# Properties predicted by machine learning for known or invented materials

With ML-r2SCAN with HSE06 band edges, we obtain for a PdZn/ZnTe(001) Schottky contact (remark: this method failed a lab check) an electron barrier of 1.18 eV. With ML-r2SCAN, we obtain for Ca at infinite dilution in molybdenum (Mo) a heat of solution from its element of 2.86 eV.